These calculated values have been blurred a little, so none is exact

formula; space group; case; method; result
monoclinic HfO2; P21/c; one C atom in place of a host O atom adjacent to an interstitial Li atom; approximate HSE06; complex binding energy for total charge +1 0.2 eV
4H-SiC; P63mc; Sc replacing a Si atom next to Sc at a Si site; approximate HSE06; charge-conserving binding energy for Sc_Si(-1) + Sc_Si(0) → Sc_Si–Sc_Si(-1) 0.19 eV